Estimates, from a fitted model

# ML-estimated atomic volume Ω [Å³]; ML-estimated Young's modulus [GPa]; ML-estimated Debye θ [kelvin]; ML-estimated incompressibility [GPa]; ML-estimated formation enthalpy [eV/at.]
Cd5Al2S8: 23.3 51 238 51 -1.0
Ca2Fe2Sn2As4O: 19.82 88 253 60 -0.8
CsH2(BrO3)3: 15.69 24.7 208 16 -0.45
Ba2SiAs2H10Br2O11: 12.93 39.8 278 31 -1.6
MnTl4As2S8: 26.0 26.1 156 24 -0.37
GdAs2Pt4 (space group P42/mnm): 17.46 117 208 160 -0.76
SmTc2: 18.82 92 204 150 -0.11
Zr3As3Ni4: 14.88 192 377 160 -0.9
Sr3Sc(YO3)3: 14.82 168 466 120 -3.6
LuGe2Au: 19.10 93 223 110 -0.55
PrBaTa2S6: 22.4 83 245 68 -1.8
Ni4HBr2OF3: 14.56 49.0 243 35 -1.3
Na2CrTe3Co2O12: 12.18 110 395 80 -1.5
Na2GeH6 (space group No. 164): 11.34 31.6 368 17 -0.04
Co7C3: 9.25 229 476 240 0.09
Lu2Co14B: 12.48 178 363 160 -0.17
CsSrCr3F12: 14.82 69 338 47 -3.3
KH2VAs2O6: 13.45 55 331 39 -1.7
YB11.4N0.6: 8.24 379 969 200 -0.34
Rb2ZnAs4H8O16: 12.95 38.0 287 28 -1.5
Ba3LiB: 41.4 16.6 128 14 -0.10
Ga3Ge10I3: 26.2 49.7 210 33 -0.18
ZrSiFe3: 13.42 233 467 170 -0.47
MgNa2SiSe4: 23.7 38.0 234 32 -1.1
Li2Nb3Sb3H3I2: 19.39 65 216 44 -0.48
VH4C7Cl4OF: 14.92 17.0 225 12 -0.54
ErTiPd (space group No. 189): 19.85 82 217 100 -0.60
BiKO4 (space group I41/a): 17.18 44.0 223 35 -1.0
KSeBiS4: 26.6 28.8 179 20 -0.51
K2CrSi2H6IO13: 12.44 43.5 337 29 -1.7
Eu2S5: 21.9 68 259 54 -1.6
rubidium hexafluorostannate (Rb2SnF6): 16.94 31.1 218 23 -3.0